| crystal | space group | theory | remark | result |
|---|---|---|---|---|
| triclinic HfZrO4(001) [baddeleyite (001)] deposited on CdZnTe2(100) [zincblende (110)] | - | ML-r²SCAN+rVV10 | this method failed a lab check | work of separation 0.52 J/m2 |
| Cd7MgTe16 | R-3 | ML-r²SCAN+rVV10 | - | formation energy -0.33 eV/atom |